Estimates for ideal, clean interfaces

Ni₃Si(110)/ZnRh₂O₄(110) by estimated r2SCAN+rVV10 (remark: this method failed a lab check: work of separation) → work of separation 3.67 J/m²
Ti₂GaC(101̄0)/V₂GaC(101̄0) by estimated r2SCAN+rVV10 → work of separation 4.78 J/m²
TiAl(001)/YPt₃(100) by estimated r2SCAN+rVV10 → work of separation 6.7 J/m²
TaN(112̄0) (P6̄m2)/NaNO₃(101̄1) by estimated r2SCAN+rVV10 (remark: this method failed a lab check: work of separation) → work of separation 1.85 J/m²
KLaO₂(101̄4)/SrZn₂As₂(0001) by estimated r2SCAN+rVV10 → work of separation 0.84 J/m²
CrSb(101̄0)/Bi₂TeO₅(100) by estimated r2SCAN+rVV10 (remark: this method failed a lab check: work of separation) → work of separation 0.24 J/m²
N-ended Ta₂N(1̄21̄1) (ε-Fe2N structure) covered by Os(0001) by estimated r2SCAN+rVV10 (remark: this method has passed no lab check, and failed one on pairs that react) → work of separation 4.45 J/m²
P-6m2 NbN(10-11) on Fm-3m Rh2P(100) by estimated r2SCAN+rVV10 → work of separation 4.78 J/m²
LuIr₂(111)/Ag₂GeO₃(010) by estimated r2SCAN+rVV10 (remark: this method failed a lab check: work of separation) → work of separation 3.75 J/m²
TiN(100)/YZn(110) by estimated r2SCAN+rVV10 → work of separation 2.01 J/m²
I-42d ZnSnAs2(100) on P4/nmm CaHI(001) by estimated r2SCAN+rVV10 → work of separation 0.22 J/m²
CoPt(001)/Ta₂B(001) by estimated r2SCAN+rVV10 → work of separation 5.21 J/m²
MgSiAs₂(001)/FeAs₂(101) by estimated r2SCAN+rVV10 → work of separation 1.92 J/m²
MoGe₂(101)/Ar(110) by estimated r2SCAN+rVV10 (remark: this method failed a lab check: work of separation) → work of separation 0.17 J/m²
BaAgSb(0001)/LaSeF(0001) by estimated r2SCAN+rVV10 → work of separation 0.89 J/m²
PtSe₂(0001)/LaSb(100) by estimated r2SCAN+rVV10 → work of separation 0.67 J/m²
PdSi(101)/fcc Co(111) by estimated r2SCAN+rVV10 → work of separation 3.47 J/m²
YSe(100)/NdSe(100) by estimated r2SCAN+rVV10 → work of separation 1.35 J/m²
Hf(0001)/BaSb₂O₆(112̄0) by estimated r2SCAN+rVV10 (remark: this method failed a lab check: work of separation) → work of separation 4.96 J/m²
Pa-3 PdSb2(111) on Fm-3m Na2Te(111) by estimated r2SCAN+rVV10 (remark: this method failed a lab check: work of separation) → work of separation 0.87 J/m²
VB(010)/TlBiS₂(101̄1) by estimated r2SCAN+rVV10 (remark: this method failed a lab check: work of separation) → work of separation 2.34 J/m²
LaCd(111)/PrHg(110) by estimated r2SCAN+rVV10 → work of separation 1.67 J/m²
In(101)/ZrIr₃(100) by estimated r2SCAN+rVV10 → work of separation 3.74 J/m²
Fddd TiSi2(111) on Pnma Ni2Si(001) by estimated r2SCAN+rVV10 → work of separation 3.36 J/m²
Pd(111) on NbB(111) (CrB structure) by estimated r2SCAN+rVV10 (remark: this method has passed no lab check, and failed one on pairs that react) → work of separation 4.5 J/m²
Hf₂N₂S(0001)/CaZn₂As₂(0001) by estimated r2SCAN+rVV10 → work of separation 0.74 J/m²
BAs(111)B/Nd₂O₂Se(0001) by estimated r2SCAN+rVV10 → work of separation 1.28 J/m²
Th(111)/FeAs₂(001) by estimated r2SCAN+rVV10 (remark: this method failed a lab check: work of separation) → work of separation 3.33 J/m²
Fm-3m NiSi2(111) on P41212 SiO2(101) by estimated r2SCAN+rVV10 (remark: this method failed a lab check: work of separation) → work of separation 2.15 J/m²
Ni₂Si(101) (Co2Si structure) covered by Rh(111) by estimated r2SCAN+rVV10 (remark: this method has passed no lab check, and failed one on pairs that react) → work of separation 4.69 J/m²
KZnF₃(110)/KMgH₃(110) by estimated r2SCAN+rVV10 → work of separation 1.96 J/m²
Hf(0001)/ZrGe₂(010) by estimated r2SCAN+rVV10 → work of separation 4.45 J/m²